Machine-learning estimates, not calculations

{"compound": "monoclinic HfO2", "space_group": "P21/c", "system": "nearest-neighbour pair of Mg at a site normally held by Hf and the Fe_Hf substitutional defect", "method": "estimated HSE06", "neutral complex dissociation energy [eV]": 0.7}
{"compound": "zinc-blende ZnSe", "space_group": "F-43m", "system": "nearest-neighbor pair of a P_Se substitution and lithium at a zinc site", "method": "ML-HSE06", "pair binding energy (Li_Zn(-1) + P_Se(-1) → Li_Zn–P_Se(-2)) [eV]": -0.6}
{"compound": "cubic Y2O3", "system": "Zn replacing an Y atom next to a V_Y vacancy", "method": "ML-estimated HSE06", "binding energy (attraction positive) for Zn_Y(-1) + v_Y(-1) → Zn_Y–v_Y(-2) [eV]": 0.77}
{"compound": "baddeleyite (ZrO2)", "system": "substitutional Si on the Zr site and Al on the Zr sublattice on neighbouring sites", "method": "surrogate HSE06", "energy gain upon Al_Zr(0) + Si_Zr(+1) → Al_Zr–Si_Zr(+1) [eV]": 0.81}
{"compound": "C", "space_group": "Fd-3m", "system": "Mg-on-C substitution and Na at an interstitial site on neighbouring sites", "method": "estimated HSE06", "complex binding energy, Mg_C(-1) + Na_i(+1) → Mg_C–Na_i(0) [eV]": 2.76}
{"compound": "diamond cubic Si", "space_group": "Fd-3m", "system": "nearest-neighbour configuration of the B_Si substitutional defect and one As atom in place of a host Si atom", "method": "ML-predicted HSE06", "binding energy (positive if they attract) (Fermi level at the conduction band's bottom) [eV]": 0.37}
{"compound": "HfZrO4", "space_group": "Pc", "system": "F on O's site next to interstitial K, an ordered alloy", "method": "ML-predicted HSE06", "complex binding energy, F_O(+1) + K_i(+1) → F_O–K_i(+2) [eV]": -0.09}
{"compound": "wurtzite GaN", "system": "complex of substitutional As on the N sublattice and Na replacing a Ga atom", "method": "ML-estimated HSE06", "Fermi-level-dependent binding energy at mid-gap [eV]": 0.38}
{"compound": "sinoite (Si2N2O)", "system": "Mg_Si substitutional defect next to S at a site normally held by O", "method": "estimated HSE06", "complex binding energy, Mg_Si(-2) + S_O(0) → Mg_Si–S_O(-2) [eV]": 0.38}
{"compound": "sapphire (Al2O3)", "system": "Sr on Al's site next to Zn on Al's site", "method": "ML-HSE06", "neutral-state association energy [eV]": 0.77}
{"compound": "germanium", "system": "complex of interstitial Li and a Li interstitial", "method": "surrogate HSE06", "binding energy at E_F = the conduction band's bottom [eV]": 0}
{"compound": "bixbyite Sc2O3", "system": "P on O's site next to Y on Sc's site", "method": "ML-estimated HSE06", "pair binding energy (P_O(+5) + Y_Sc(0) → P_O–Y_Sc(+5)) [eV]": 0.28}
{"compound": "BN", "space_group": "F-43m", "system": "Ge_B-V_N complex", "method": "ML-predicted HSE06", "binding energy associated with Ge_B(+1) + v_N(0) → Ge_B–v_N(+1) [eV]": 3.34}
{"compound": "anatase TiO2", "space_group": "I41/amd", "system": "one H atom in an interstitial position next to Si at a site normally held by Ti", "method": "estimated HSE06", "binding energy (positive if they attract) (Fermi level at the conduction band's bottom) [eV]": 0.24}
{"compound": "4H-SiC", "space_group": "P63mc", "system": "Ca_C-Ru_C complex", "method": "ML-estimated HSE06", "binding energy (positive if they attract) (Fermi level at the conduction band's bottom) [eV]": 0.32}
{"compound": "wurtzite AlN", "space_group": "P63mc", "system": "extra, interstitial Cr atom paired with an extra, interstitial Na atom", "method": "estimated HSE06", "fixed-charge binding energy for Cr_i(-1) + Na_i(+1) + e⁻ → Cr_i–Na_i(-1) [eV]": 1.34}
{"compound": "sphalerite-type CdTe", "system": "Re_Cd substitutional defect immediately neighbouring Si occupying one Cd site", "method": "surrogate HSE06", "neutral binding energy [eV]": 0.02}
{"compound": "β-Ga2O3", "system": "Se substituting for O beside As substituting for O", "method": "ML-predicted HSE06", "binding energy associated with As_O(+4) + Se_O(+2) → As_O–Se_O(+6) [eV]": -0.75}
{"compound": "zinc-blende GaP", "system": "Al at a Ga site next to Hf on the Ga site", "method": "ML-predicted HSE06", "binding energy, neutral complex from neutral partners [eV]": 0.01}
{"compound": "cuprite Cu2O", "system": "single Cl atom replacing O paired with Co at an interstitial site at nearest-neighbour distance", "method": "ML-HSE06", "binding energy (positive if they attract) (Fermi level at mid-gap) [eV]": 0.2}
{"compound": "bixbyite indium(III) oxide", "space_group": "Ia-3, #206", "system": "S at the O position paired with an interstitial vanadium atom", "method": "ML-estimated HSE06 hybrid DFT", "pair binding energy (energy released on pairing) for Fermi energy at the conduction band edge [eV]": 0.22}
{"compound": "alpha-quartz SiO2", "space_group": "P3221", "system": "complex of bromine at an oxygen site and a Cd_Si substitution", "method": "ML-estimated HSE06", "defect-pair binding energy for Br_O(+1) + Cd_Si(0) → Br_O–Cd_Si(+1) [eV]": 2.5}
{"compound": "zinc-blende SiGe", "space_group": "F-43m", "system": "Sr on Ge's site next to a vacancy of Ge, an ordered alloy", "method": "ML-HSE06", "binding energy (positive if they attract) (between neutral defects) [eV]": 2.23}
{"compound": "romarchite (SnO)", "system": "nearest-neighbor pair of N at an O site and Ge at a Sn site", "method": "surrogate HSE06", "stabilization energy of the pair in Ge_Sn(0) + N_O(-1) + h⁺ → Ge_Sn–N_O(0) [eV]": 0.21}
{"compound": "zincite (ZnO)", "system": "Cu on Zn's site next to Cu on Zn's site", "method": "estimated HSE06", "pair binding energy (Cu_Zn(0) + Cu_Zn(0) → Cu_Zn–Cu_Zn(0)) [eV]": 0.19}
{"compound": "crystalline InGaZnO4, with Ga and Zn ordered in rows", "system": "complex of Nb substituting for Ga and an extra, interstitial Na atom", "method": "ML-predicted HSE06", "complex binding energy for total charge +3 [eV]": -0.55}
{"compound": "CaF2", "space_group": "Fm-3m", "system": "interstitial Cu next to interstitial F", "method": "ML-predicted HSE06", "pair binding energy at total charge +1 [eV]": 1.37}
{"compound": "rutile SnO2", "space_group": "P42/mnm", "system": "complex of Br on the O site and substitutional Ga on the Sn sublattice", "method": "ML-predicted HSE06", "binding energy of the complex formed via Br_O(+1) + Ga_Sn(-1) → Br_O–Ga_Sn(0) [eV]": 1.08}
{"compound": "zinc-blende GaAs", "system": "nearest-neighbor pair of a chromium interstitial and tellurium in place of one arsenic atom", "method": "ML-predicted HSE06", "binding energy (positive if they attract) (Te_As(+1) + Cr_i(0) → Te_As–Cr_i(+1)) [eV]": 0.17}
{"compound": "alpha-quartz GeO2", "space_group": "P3121", "system": "Mg_Ge-N_O complex", "method": "estimated HSE06", "binding energy (positive if they attract) (Fermi level at mid-gap) [eV]": 1.72}